These calculated values have been blurred a little, so none is exact

formula, symmetry, system, theory, remark, result
zinc-blende GaP, -, nearest-neighbor pair of Si on the Ga site and Cd in place of one Ga atom, approximate HSE06, -, binding energy for Cd_Ga(-1) + Si_Ga(+1) → Cd_Ga–Si_Ga(0) 0.73 eV
h-BN, P63/mmc, nearest-neighbor pair of a C atom occupying a B site and Al in place of one B atom, approximate HSE06, -, "0/-1 level, VBM-referenced 4.41 eV"
diamond, -, Mg atom occupying a C site paired with a C_i interstitial, approximate HSE06, Mg_C–C_i(0) has rearranged away from the named sites, binding energy for all-neutral constituents 5.19 eV
CuAu-type InGaAs2, -, "tellurium at an arsenic site next to a missing indium atom, an ordered alloy", approximate HSE06, -, "-1/-2 level, VBM-referenced 0.41 eV"
zinc-blende GaAs, -, Mg_Ga-Se_As pair, approximate HSE06, -, neutral binding energy 2.36 eV
m-HfO2, -, single Sr atom replacing Hf paired with a single W atom replacing Hf at nearest-neighbour distance, approximate HSE06, -, transition level for -1/-2 relative to the VBM 3.93 eV
LiTaO3, -, "interstitial Mn atom with charge +2, rhombohedral, unpaired electrons: 5", approximate r2SCAN, -, long-range migration barrier (in all three dimensions) 2.13 eV
bixbyite In2O3, Ia-3, C occupying one O site and Ga on the In sublattice on neighbouring sites, approximate HSE06, C_O–Ga_In(+6) may not be converged, transition level above valence band (+6/+4) 1.99 eV
Ge, -, "Fe atom at an interstitial site carrying total charge +1, diamond-cubic, unpaired electrons: 3", approximate r2SCAN, "The search reached its limit of time before it had tried every likely hop, so a lower path is likelier than usual", hopping barrier for long-range diffusion (in all three dimensions) 0.32 eV
wurtzite GaN, P63mc, vacancy on the N sublattice next to one O atom in place of a host N atom, approximate HSE06, -, charge transition level (+4/+2) below the conduction band minimum 3.21 eV
silicon, -, nearest-neighbour configuration of substitutional Ga on the Si site and the Zn_Si substitutional defect, approximate HSE06, -, binding energy (positive if they attract) (Ga_Si(-1) + Zn_Si(0) → Ga_Si–Zn_Si(-1)) 0.72 eV
HfZrO4, Pc, "Mg substituting for Hf paired with Al substituting for Hf at nearest-neighbour distance, an ordered alloy", approximate HSE06, -, binding energy (positive if they attract) (Al_Hf(-1) + Mg_Hf(-2) → Al_Hf–Mg_Hf(-3)) -0.17 eV
CaF2, -, "Al on interstitial sites in the +1 charge state, fluorite-type", approximate r2SCAN, -, migration energy (in all three dimensions) 0.87 eV
litharge-type SnO, -, In atom occupying a Sn site next to a vacancy on the Sn site, approximate HSE06, -, binding energy at E_F = the valence band's top 0.12 eV
monoclinic ZrO2, -, H interstitial adjacent to a single Ta atom replacing Zr, approximate HSE06, -, transition level above valence band (+2/0) 3.69 eV
B4 ZnO, -, N_O substitutional defect directly beside In at a site normally held by Zn, approximate HSE06, -, +1/0 ionization level above the VBM 0.82 eV
InGaZnO4, P2/m, "Sn on In's site next to interstitial F, an ordered alloy", approximate HSE06, Sn_In–F_i(0) is lower with its parts further apart; Sn_In–F_i can rearrange into a lower defect; F_i can rearrange into a lower defect, binding energy with the Fermi level at mid-gap 0.35 eV
wurtzite AlN, P63mc, V_N vacancy paired with interstitial H, approximate HSE06, -, energy released by the reaction v_N(+1) + H_i(-1) → v_N–H_i(0) 1.12 eV
alpha-quartz SiO2, -, C replacing an O atom next to Zr in place of one Si atom, approximate HSE06, C_O–Zr_Si(+4) has rearranged away from the named sites; C_O–Zr_Si(+4) may not be converged; C_O–Zr_Si(+3) has rearranged away from the named sites; C_O–Zr_Si(+3) may not be converged; the host may rearrange around C_O–Zr_Si(+4); a lower state of C_O–Zr_Si(+4) may be missing, +4/+3 level below the conduction band minimum 7.2 eV
cubic BAs, -, As occupying one B site immediately neighbouring a single C atom replacing As, approximate HSE06, As_B–C_As(0) can rearrange into a lower defect; As_B–C_As can rearrange into a lower defect, binding energy for all-neutral constituents 3.13 eV
α-Al2O3, R-3c, F on O's site next to Mg on Al's site, approximate HSE06, -, transition level below conduction band (0/-2) 0.22 eV
"SiGe, ordered as zinc blende (the real alloy is random)", -, interstitial F atom adjacent to As substituting for Si, approximate HSE06, F_i can rearrange into a lower defect, reaction energy gain for As_Si(+1) + F_i(-1) → As_Si–F_i(0) 0.39 eV
NiSi, -, "Ag_Ni–V_Ni complex, orthorhombic", approximate r2SCAN, -, migration barrier (in all three dimensions) 2.85 eV
bulk 2H-MoS2, -, Nb at a site normally held by Mo adjacent to P on the S sublattice, approximate HSE06, -, location of ε(0/-1) above the valence band edge 0.1 eV
4H-SiC, P63mc, C on the Si sublattice with a single C interstitial as its nearest neighbour, approximate HSE06, -, transition level above valence band (+2/+1) 1.08 eV
hexagonal La2O3, -, "interstitially diffusing Zr with charge +2, unpaired electrons: 2", approximate HSE06, -, kinetic barrier to long-range diffusion (within the (0 0 1) plane) 1.77 eV
cubic GaSb, -, nearest-neighbor pair of Ga at a Sb site and Be on the Ga site, approximate HSE06, -, binding energy (positive if they attract) (Be_Ga(-1) + Ga_Sb(-2) → Be_Ga–Ga_Sb(-3)) -0.82 eV
monoclinic Ga2O3, -, Be on Ga's site next to Zn on Ga's site, approximate HSE06, the host may rearrange around Be_Ga–Zn_Ga(+2), binding energy associated with Be_Ga(+1) + Zn_Ga(+1) → Be_Ga–Zn_Ga(+2) 0.54 eV
β-Si3N4, -, nearest-neighbour pair of P on the Si sublattice and Ti on the Si sublattice, approximate HSE06, -, transition level above valence band (0/-2) 4.5 eV
quartz-type GeO2, -, "interstitial Ta atom in the +2 charge state, unpaired electrons: 1", approximate r2SCAN, "In r2SCAN a form with the displaced host atom further from the guest, or the host further rearranged, lies up to 0.3 eV below the lowest compact form", energy barrier for diffusion (excluding formation) (along [0 0 1]) 0.5 eV
zinc-blende InP, F-43m, nearest-neighbor pair of substitutional Zn on the In sublattice and a P atom occupying an In site, approximate HSE06, -, "+1/0 level, VBM-referenced 1.27 eV"
cuprite (Cu2O), -, H_i-H_i complex, approximate HSE06, -, binding energy in the neutral charge state 1.17 eV